ML-r2SCAN+rVV10 with HSE06 band edges gives I41md NbP(001) on Ibam SiSe2(010) (remark: this method failed a lab check) a Φ_Bn of 1.25 eV. ML-r2SCAN+rVV10 with HSE06 band edges gives Pt(100) on an InSbS3(001) substrate (remark: this method failed a lab check) a Φ_Bn of 0.69 eV. ML-r2SCAN+rVV10 with HSE06 band edges gives P42/mnm RuO2(110) on Fm-3m BaO(100) (remark: this method failed a lab check) a Φ_Bn of 2.51 eV. ML-r2SCAN+rVV10 with HSE06 band edges predicts that Rh2P(100) on a TeO3(10-11) substrate (remark: this method failed a lab check) has a Φ_Bn of -0.16 eV. ML-r2SCAN+rVV10 with HSE06 band edges gives ZrB2(11-20) on a ZnSiN2(010) substrate, fit 2 (remark: this method failed a lab check) a Φ_Bn of 1.90 eV. ML-r2SCAN+rVV10 with HSE06 band edges gives SrRuO3(100) on an AlSb(110) substrate (remark: this method failed a lab check) a Φ_Bn of 1.15 eV. ML-r2SCAN+rVV10 with HSE06 band edges predicts that SrAg5(10-10) on a CaMg2N2(0001) substrate (remark: this method failed a lab check) has a Φ_Bn of 2.27 eV. ML-r2SCAN+rVV10 with HSE06 band edges predicts that rock-salt NbN(100) on an OsSb2(010) substrate (remark: this method failed a lab check) has a Φ_Bn of 0.18 eV.